Task: estimate the ML-DFT-HSE06 result for a native calcium interstitial (Ca(i)) in trigonal Ca2SrS3 (space group P-3m1) (remark: further charges may be stable).
Answer: (+1/0) defect level above the top of the valence band 3.4 eV

Task: estimate the ML-r2SCAN with HSE06 band edges result for lead substituting for gallium (Pb(Ga)) in hexagonal gallium monoarsenide (space group P63mc) (remark: further charges may be stable).
Answer: (+1/0) defect level above the top of the valence band 0.8 eV

Q: What does ML-r2SCAN+rVV10 with HSE06 band edges give for strontium substituting for silver (Sr(Ag)) in tetragonal Ga2AgAsSe2 (space group I-4m2) (remark: further charges may be stable)?
A: The (+1/0) defect level above the top of the valence band is 0.9 eV.

Q: What does ML-DD-RSH-CAM give for fluorine substituting for sulfur (F(S)) in triclinic discandium trisulfide (space group P-1) (remark: further charges may be stable)?
A: The (+1/0) defect level above the top of the valence band is 2.6 eV.

Task: estimate the ML-DFT-HSE06 result for chlorine substituting for oxygen (Cl(O)) in orthorhombic strontium lutetium oxide (space group Pnma) (remark: further charges may be stable).
Answer: (+1/0) defect level above the top of the valence band 5.2 eV

Q: What does ML-r2SCAN with HSE06 band edges give for a phosphorus antisite on the magnesium site (P(Mg)) in wurtzite-derived Mg2PN3 (remark: further charges may be stable)?
A: The (+1/0) defect level above the top of the valence band is 3.2 eV.

Task: estimate the ML-DFT-HSE06 result for a native tellurium interstitial (Te(i)) in tetragonal silver indium ditelluride (space group I-42d) (remark: further charges may be stable).
Answer: (+1/0) defect level above the top of the valence band 0.2 eV

Q: What does ML-r2SCAN+rVV10 with HSE06 band edges give for a hydrogen-site vacancy (V(H)) in monoclinic C10H18FNO3 (space group P21) (remark: further charges may be stable)?
A: The (+1/0) defect level above the top of the valence band is 1.2 eV.

Task: estimate the ML-r2SCAN with HSE06 band edges result for a manganese antisite on the silver site (Mn(Ag)) in tetragonal MnAg2SiS4 (space group I-42m) (remark: further charges may be stable).
Answer: (+1/0) defect level above the top of the valence band 2.3 eV

Task: estimate the ML-r2SCAN with HSE06 band edges result for aluminum substituting for carbon (Al(C)) in orthorhombic LiB13C2 (space group Imma) (remark: further charges may be stable).
Answer: (+1/0) defect level above the top of the valence band 1.3 eV

Q: What does ML-DFT-HSE06 give for lanthanum substituting for barium (La(Ba)) in cubic barium metastannate (space group Pm-3m) (remark: further charges may be stable)?
A: The (+1/0) defect level above the top of the valence band is 2.5 eV.

Q: What does ML-DFT-HSE06 give for interstitial Zn in BaZn2O3 (space group R-3m) (remark: further charges may be stable)?
A: The (+1/0) defect level above the top of the valence band is 2.9 eV.

Task: estimate the ML-r2SCAN with HSE06 band edges result for a selenium antisite on the calcium site (Se(Ca)) in tetragonal MgCa3Se4 (space group P4/mmm) (remark: further charges may be stable).
Answer: (+1/0) defect level above the top of the valence band 0.7 eV

Q: What does ML-DFT-HSE06 give for a vanadium-site vacancy (v(V)) in orthorhombic ytterbium vanadate (space group Cmcm) (remark: further charges may be stable)?
A: The (+1/0) defect level above the top of the valence band is 1.8 eV.

Q: What does ML-DFT-HSE06 give for arsenic substituting for sulfur (As(S)) in monoclinic ordered Sc2Se0.5S2.5 (space group C2/m) (remark: further charges may be stable)?
A: The (+1/0) defect level above the top of the valence band is 0.5 eV.

Q: What does ML-r2SCAN+rVV10 with HSE06 band edges give for As vacancy in CsAs2S3 (space group Pmmn) (remark: further charges may be stable)?
A: The (+1/0) defect level above the top of the valence band is 0.9 eV.